Predictions of a model fitted to DFT for materials that may not exist (not first-principles results)

When amorphous Hf79Ti12Mg9 oxide is calculated with ML-r2SCAN+rVV10 (remark: a learned potential made the glass), the density is 8.5 g/cm³.
When non-crystalline Hf0.35B0.34Si0.24Ta0.07O1.865 is calculated with ML-r2SCAN+rVV10 (remark: a learned potential made the glass), the density is 5.1 g/cm³.
When non-crystalline As9Ge61Sb30 is calculated with ML-r2SCAN+rVV10 (remark: a learned potential made the glass), the density is 5.6 g/cm³.
We ran ML-DFT (r2SCAN) on a-Ca26Fe63Zr11 (remark: a learned potential made the glass) and found that its density is 4.8 g/cm³.
When non-crystalline Si0.69Na0.19B0.12OxNy (N/(N+O) = 0.42) is calculated with ML-r2SCAN+rVV10 (remark: a learned potential made the glass), the density is 2.5 g/cm³.
When amorphous In46Zn39Sn9W6 oxide is calculated with ML-r2SCAN+rVV10 (remark: a learned potential made the glass), the density is 6.6 g/cm³.
When non-crystalline Zn0.68Al0.16Sn0.16O1.24 is calculated with ML-r2SCAN+rVV10 (remark: a learned potential made the glass), the density is 5.4 g/cm³.
When non-crystalline Si0.43B0.36P0.21O1.925 is calculated with ML-r2SCAN+rVV10 (remark: a learned potential made the glass), the density is 2.2 g/cm³.
We ran ML-r2SCAN+rVV10 on non-crystalline Al0.53Li0.25Sr0.22O1.14 (remark: a learned potential made the glass) and found that its density is 3.3 g/cm³.
We ran ML-DFT (r2SCAN) on a-B11Si12Y77 (remark: a learned potential made the glass) and found that its density is 4.4 g/cm³.
We ran ML-r2SCAN+rVV10 on non-crystalline Y0.88La0.12O1.5 (remark: a learned potential made the glass) and found that its density is 5.2 g/cm³.
We ran ML-r2SCAN+rVV10 on non-crystalline Ge0.59La0.26Al0.15O1.795 (remark: a learned potential made the glass) and found that its density is 4.8 g/cm³.
When amorphous Hf48Sc30Zr22 oxynitride with 32% N is calculated with ML-r2SCAN+rVV10 (remark: a learned potential made the glass), the density is 7.3 g/cm³.
We ran ML-r2SCAN+rVV10 on non-crystalline As21Ge35S44 (remark: a learned potential made the glass) and found that its density is 3.7 g/cm³.
We ran ML-r2SCAN+rVV10 on non-crystalline Fe52Se48 (remark: a learned potential made the glass) and found that its density is 5.7 g/cm³.
When a-Fe79Hf21 is calculated with ML-DFT (r2SCAN) (remark: a learned potential made the glass), the density is 9.8 g/cm³.